Surrogate-model predictions

We ran surrogate HSE06 on the Co_i-O_i pair in baddeleyite (ZrO2) (remark: shallow levels aren't counted) and found that its -2/-3 level, VBM-referenced is 5.1 eV.